Values estimated by a neural network for known or invented materials (not calculations).

1. BeSiSb₂ (Pmc2₁): ML-r2SCAN electronic contribution to the dielectric constant from r2SCAN 12
2. monoclinic KYW₂O₈: ML-HSE06 high-frequency dielectric constant 3.8
3. MnLa₆O₄(PO₄)₄ (P1̄): ML-HSE06 high-frequency dielectric constant 3.4
4. RbAgBr₂ (Cmcm): ML-HSE06 high-frequency dielectric constant 3.3
5. TlRa2PrMg2O7 (P4/mmm): ML-HSE06 high-frequency dielectric constant 4.3
6. Ba7CaPb12O32 (Cm): ML-r2SCAN electronic contribution to the dielectric constant from r2SCAN 4.6
7. Cs₆K₉Na₅Ag₁₀As₁₀ (Pm): ML-r2SCAN and r2SCAN+rVV10 high-frequency dielectric constant 6.6
8. RbMoF₆ (Immm): ML-r2SCAN+U and HSE06 high-frequency dielectric constant 2.1
9. RbKLi₂Te₂ (P4mm): ML-HSE06 high-frequency dielectric constant 4.1
10. Ba₂Ta₂O₇ (C2/m): ML-r2SCAN electronic contribution to the dielectric constant from r2SCAN 3.0
11. Na₂Mg₂Ge₅O₁₃ (C2/m): ML-r2SCAN electronic contribution to the dielectric constant from r2SCAN 3.0
12. Ba16HfSn7O32 (C2/m): ML-r2SCAN high-frequency dielectric constant 4.0
13. Nb3Ni5Sb5 (C2): ML-r2SCAN0 high-frequency dielectric constant 18
14. CsNa₂N₃O₉ (P2₁/c): ML-HSE06 high-frequency dielectric constant 2.2
15. Ba₂AlB₃Te₂O₁₂ (P4mm): ML-r2SCAN electronic contribution to the dielectric constant from r2SCAN 3.5
16. MgNb4O10 (P1): ML-HSE06 high-frequency dielectric constant 6.9